Please note that all values here are machine-learned estimates of the indicated method's results, not actual calculations or measurements. Some random noise has been added.

The ML-r2SCAN segregation energy (negative when the best interface site is more stable than a site inside the semiconductor) for one C atom in place of a host Ge atom at the interface that Ge(111) forms with ZrSi2 (remark: an idealized interface) is -1.1 eV.
If ML-r2SCAN is used for the Te_Si substitutional defect located at the Si(001)/Sb boundary (remark: an idealized interface), the resulting interface segregation energy (referenced to the dopant inside the semiconductor, negative if the best interface site attracts it) is -1.38 eV.
The entry for interstitial C in the interfacial region of NbB/Si(001) (remark: an idealized interface) records the ML-r2SCAN interface segregation energy as -2.8 eV.
Method: ML-r2SCAN; property: interfacial dopant segregation energy; structure: an extra vanadium atom between lattice sites at the NiSi2 (fluorite type)/Si(110) interface (remark: an idealized interface); value: about -2.68 eV.
